Estimates for ideal, clean interfaces

* Ca3WO6(010) [P21/c] on top of AgAuF4(110) [I4/mcm]: estimated r2SCAN+rVV10 interfacial work of separation 1.04 J m-2
* Rh(001) on V2C(110) (ζ-Fe2N structure): estimated r2SCAN+rVV10 (remark: this method has passed no lab check, and failed one on pairs that react) interfacial work of separation 5.53 J m-2
* TmIn3(110) [Pm-3m] on top of Pt2Si(112) [I4/mmm]: estimated r2SCAN+rVV10 interfacial work of separation 2.78 J m-2
* Ni3N(0001) [P6322] on top of ScCl3(0001) [R-3]: estimated r2SCAN+rVV10 (remark: this method failed a lab check: work of separation) interfacial work of separation 0.45 J m-2
* Ti2AlN(0001) [P63/mmc] on top of NbGa3(112) [I4/mmm]: estimated r2SCAN+rVV10 interfacial work of separation 4.02 J m-2
* LiNbO2(0001) [P63/mmc] on top of Er2O2Se(0001) [P-3m1]: estimated r2SCAN+rVV10 interfacial work of separation 0.87 J m-2
* AlP(110) [F-43m] on top of CaMg2As2(0001) [P-3m1]: estimated r2SCAN+rVV10 interfacial work of separation 0.85 J m-2
* Cd(0001) [P63/mmc] on top of Ta(110) [Im-3m]: estimated r2SCAN+rVV10 interfacial work of separation 2.72 J m-2
* In(001) [I4/mmm] on top of MgWO4(010) [P2/c]: estimated r2SCAN+rVV10 (remark: this method failed a lab check: work of separation) interfacial work of separation 0.32 J m-2
* OsSi(110) [P213] on top of As2S3(010) [P21/c]: estimated r2SCAN+rVV10 interfacial work of separation 0.98 J m-2
* Fm-3m HoS(100) on F-43m CdSe(100): estimated r2SCAN+rVV10 (remark: this method failed a lab check: work of separation) interfacial work of separation 0.94 J m-2
* LaGa2(10-12) [P6/mmm] on top of MnO2(100) [P42/mnm]: estimated r2SCAN+rVV10 (remark: this method failed a lab check: work of separation) interfacial work of separation 2.82 J m-2